## sulfur hexafluoride (SF6) [Pnma], (011) face
ML-r2SCAN+rVV10 results
surface energy: 0.1 J/m2

## CsCl-type PrHg (100)/monoclinic La2Si2O7 (001) Schottky contact
ML-r2SCAN+rVV10 with HSE06 band edges results
remark: this method failed a lab check; 4f levels left out
electron barrier: 1.8 eV

## Y3Sc3In2N8 [Immm]
ML-r2SCAN+rVV10 results
shear modulus: 123 GPa

## monoclinic ZrTe3 (001) on a tetragonal Ca2ZnN2 (001) substrate
ML-r2SCAN+rVV10 results
remark: this method failed a lab check
work of separation: 0.7 J/m²

## GaSb [F-43m], Sn on Sb's site
ML-r2SCAN+rVV10 with HSE06 band edges results
remark: further charges may be stable
transition level above valence band (0/-1): 0.0 eV

## ScMg gate on a-ZrO2
ML-r2SCAN meta-GGA results
remark: a learned potential made the glass
unrelaxed work of separation: 3.6 J/m²

## film of ScIr on ZnS (110)
ML-r2SCAN with HSE06 band edges results
remark: this method failed a lab check
electron barrier: 1.1 eV

## KAg3Ta12O32 [P222]
ML-HSE06 hybrid DFT results
formation energy: -2.7 eV/atom